Output of a DFT surrogate for materials that may not exist (not first-principles results):

Compound	Space group	Method	Static k value
FePdSbO6	P312	ML-r2SCAN	17.2
CaMg2(AsO4)2	P-1	ML-r2SCAN	8.7
Ce2O(PO4)2	Cmce	ML-r2SCAN	12.5
SrTi6O13	C2/m	ML-r2SCANh	49.4
Sr18Cr8P2Ru3O44	P2_1	ML-r2SCAN+U, with PBEsol+U's ε∞	18.6
Li4Ta4Ga4Ir3Pd	P-1	ML-r2SCAN	31.0
MgHgGe2As4	I-4	ML-r2SCAN	18.0
CaLaMnTaO6	Pc	ML-r2SCAN+U and HSE06	26.6
Cs6Al2FeH3F12	P4/mmm	ML-r2SCAN and HSE06	7.7
CdGaF5·7H2O	P-1	ML-r2SCAN and r2SCAN+rVV10	5.23
KBF4	Ima2	ML-r2SCAN	4.40
Ca3Sb2Te2S4	R-3m	ML-r2SCAN and r2SCAN+rVV10	39.5
BaSr2Ac2O6	C2/c	ML-HSE06	24.1
Eu3Sc5O12	Ia-3d	ML-r2SCAN	17.6
ZnZrN2	Pna2_1	ML-r2SCAN	14.0
Li8Zn6Cd2Se15O5	C2/m	ML-r2SCAN	13.6